Surrogate-model predictions

| Crystal | System | Theory | Binding energy for all-neutral constituents [eV] |
|---|---|---|---|
| hexagonal La2O3 | Mg at a site normally held by La adjacent to the La_i defect | ML-estimated HSE06 | 5.11 |